Learned estimates of DFT results:

ML-r2SCAN+rVV10 run on monoclinic C13H14ClNO2S2 (P2_1) finished: mh = 10 mₑ
ML-r2SCAN+rVV10 run on orthorhombic IrSc3S6 (Fdd2) finished: mh = 1.1 mₑ
ML-r2SCAN+rVV10 run on Ag3VTe4 (P-43m) finished: mh = 0.6 mₑ
ML-r2SCAN meta-GGA run on Ca2GaRuO6 (P4/mmm) finished: mh = 1.8 mₑ